Q: What does ML-DFT-r2SCAN give for TaV3Cu4 in Pmmm?
A: The interband ε2 (1.25 eV) is 31.6.

Task: estimate the ML-r2SCAN shifted to the HSE06 gap result for rhombohedral Cr2SrLi2O8 in R-3m, rhombohedral.
Answer: efficiency of an ideal solar cell 0.5 μm thick by direct absorption 0.1 %

Task: estimate the ML-r2SCAN+U result for Co2FeWO6 in R3 (at 300 K).
Answer: heat capacity weighted anharmonic linewidth percent of frequency 2.61

Task: estimate the ML-DFT-r2SCAN result for orthorhombic Pt7Ca3Ge2 in Cmmm, orthorhombic.
Answer: interband ε2 (0.75 eV) 43.9